Estimated by a model fitted to DFT

## C2/m tantalum diarsenide (201̄) on Pm3̄m cesium lead fluoride (100)
ML-r2SCAN+rVV10 results
remark: this method failed a lab check: work of separation
separation work: 0.46 J/m^2

## Pmmn TaNi₃(010) on C2/c lanthanum niobate (221̄)
ML-r2SCAN+rVV10 results
remark: this method failed a lab check: work of separation
separation work: 1.74 J/m^2

## Pnma titanium monosilicide (110) on Immm RbO(001)
ML-r2SCAN+rVV10 results
remark: this method failed a lab check: work of separation
separation work: 0.36 J/m^2

## Pnma NiGe(011) on P4/nmm SmSF(001)
ML-r2SCAN+rVV10 results
remark: this method failed a lab check: work of separation
separation work: 0.87 J/m^2

## Fm3̄m nickel(110) on R3̄m bismuth(011̄2)
ML-r2SCAN+rVV10 results
separation work: 2.55 J/m^2

## Im3̄m niobium(110) on P4/mmm iron palladium (001)
ML-r2SCAN+rVV10 results
separation work: 4.69 J/m^2

## R3̄m LiPb(112̄0) on I4/mcm pentamolybdenum trisilicide (101)
ML-r2SCAN+rVV10 results
separation work: 1.8 J/m^2

## P2₁/m Ta₂Se₃(101̄) on Fd3̄m bismuth iridate (100)
ML-r2SCAN+rVV10 results
separation work: 0.77 J/m^2

## Pa-3 PdAs2(100) on P-3m1 MgCl2(0001)
ML-r2SCAN+rVV10 results
remark: this method failed a lab check: work of separation
separation work: 0.22 J/m^2

## I4/mmm Gd₂BiO₂(101) on I4/mmm TiGa₃(112)
ML-r2SCAN+rVV10 results
separation work: 1.36 J/m^2

## R3̄m bismuth(011̄5) on Fm3̄m niobium carbide (100)
ML-r2SCAN+rVV10 results
separation work: 0.76 J/m^2

## I4₁md niobium phosphide (101) on I4/mmm indium(101)
ML-r2SCAN+rVV10 results
separation work: 1.95 J/m^2

## P6₃mc Ru₇B₃(0001) on P6₃/mmc lanthanum(0001)
ML-r2SCAN+rVV10 results
separation work: 4.32 J/m^2

## Pm3̄m nickel monoaluminide (110) on I4₁md niobium arsenide (001)
ML-r2SCAN+rVV10 results
separation work: 3.89 J/m^2

## Pm3̄m ZrRu(110) on P2₁/c lanthanum tantalate (001)
ML-r2SCAN+rVV10 results
remark: this method failed a lab check: work of separation
separation work: 1.63 J/m^2

## Pm3̄m neodymium hexaboride (111) on Pm3̄n tungsten(110)
ML-r2SCAN+rVV10 results
separation work: 3.3 J/m^2